Surrogate-model predictions for materials that may not exist

At the ML-HSE06+SOC level, In0.4375Ga0.5625As0.9375Sb0.0625/AlSb on InP(001) (remark: this method failed a lab check) shows a valence band offset E$_v$(In$_{0.4375}$Ga$_{0.5625}$As$_{0.9375}$Sb$_{0.0625}$) − E$_v$(AlSb) of -0.3 eV.
According to ML-HSE06+SOC, In$_{0.1875}$Al$_{0.125}$Ga$_{0.6875}$As/InP, pseudomorphic on GaAs(001) (remark: this method failed a lab check) has a valence band offset E$_v$(In$_{0.1875}$Al$_{0.125}$Ga$_{0.6875}$As) − E$_v$(InP) of 0.3 eV.
According to ML-HSE06+SOC, AlGaAs (37.5% Al)/InGaP (50% In), pseudomorphic on GaAs(001) (remark: this method failed a lab check) has a valence band offset E$_v$(Al$_{0.375}$Ga$_{0.625}$As) − E$_v$(In$_{0.5}$Ga$_{0.5}$P) of 0.3 eV.
According to ML-HSE06+SOC, Zn0.5625Cd0.4375S/Zn0.25Cd0.75Se on ZnSe(001) (remark: this method failed a lab check) has a valence band offset E$_v$(Zn$_{0.5625}$Cd$_{0.4375}$S) − E$_v$(Zn$_{0.25}$Cd$_{0.75}$Se) of -0.8 eV.
According to ML-HSE06+SOC, MgSeTe (87.5% Te)/Zn$_{0.125}$Mg$_{0.875}$S$_{0.0625}$Te$_{0.9375}$, pseudomorphic on CdSe(001) (remark: this method failed a lab check) has a valence band offset E$_v$(MgSe$_{0.125}$Te$_{0.875}$) − E$_v$(Zn$_{0.125}$Mg$_{0.875}$S$_{0.0625}$Te$_{0.9375}$) of -0.1 eV.
At the ML-HSE06+SOC level, GaAsSb (68.75% Sb)/In$_{0.125}$Al$_{0.5625}$Ga$_{0.3125}$As$_{0.75}$P$_{0.25}$, pseudomorphic on In$_{0.5}$Ga$_{0.5}$As(110) (remark: this method failed a lab check) shows a valence band offset E$_v$(GaAs$_{0.3125}$Sb$_{0.6875}$) − E$_v$(In$_{0.125}$Al$_{0.5625}$Ga$_{0.3125}$As$_{0.75}$P$_{0.25}$) of 0.9 eV.
At the ML-HSE06+SOC level, InAlP (18.75% In)/HgMgS (31.25% Hg), pseudomorphic on ZnS(110) (remark: this method failed a lab check) shows a valence band offset E$_v$(In$_{0.1875}$Al$_{0.8125}$P) − E$_v$(Hg$_{0.3125}$Mg$_{0.6875}$S) of 0.8 eV.
At the ML-HSE06+SOC level, InAlAs (68.75% In)/AlAs, pseudomorphic on In$_{0.125}$Al$_{0.875}$As(001) (remark: this method failed a lab check) shows a valence band offset E$_v$(In$_{0.6875}$Al$_{0.3125}$As) − E$_v$(AlAs) of 0.6 eV.
According to ML-HSE06+SOC, AlGaN (12.5% Al)/In$_{0.0625}$Al$_{0.1875}$Ga$_{0.75}$N, pseudomorphic on GaN(10−10) (remark: this method failed a lab check) has a valence band offset E$_v$(Al$_{0.125}$Ga$_{0.875}$N) − E$_v$(In$_{0.0625}$Al$_{0.1875}$Ga$_{0.75}$N) of 0.0 eV.
At the ML-HSE06+SOC level, HgMgTe (31.25% Hg)/CdSeTe (81.25% Te), pseudomorphic on CdTe(001) (remark: this method failed a lab check) shows a valence band offset E$_v$(Hg$_{0.3125}$Mg$_{0.6875}$Te) − E$_v$(CdSe$_{0.1875}$Te$_{0.8125}$) of -0.2 eV.
According to ML-HSE06+SOC, InAlAs (75% In)/CdSTe (25% Te), pseudomorphic on InP(001) (remark: this method failed a lab check) has a valence band offset E$_v$(In$_{0.75}$Al$_{0.25}$As) − E$_v$(CdS$_{0.75}$Te$_{0.25}$) of 0.6 eV.
According to ML-HSE06+SOC, In$_{0.5625}$Al$_{0.4375}$As$_{0.125}$P$_{0.875}$/In$_{0.25}$Ga$_{0.75}$As$_{0.75}$Sb$_{0.25}$, pseudomorphic on In$_{0.9375}$Al$_{0.0625}$P(110) (remark: this method failed a lab check) has a valence band offset E$_v$(In$_{0.5625}$Al$_{0.4375}$As$_{0.125}$P$_{0.875}$) − E$_v$(In$_{0.25}$Ga$_{0.75}$As$_{0.75}$Sb$_{0.25}$) of -0.8 eV.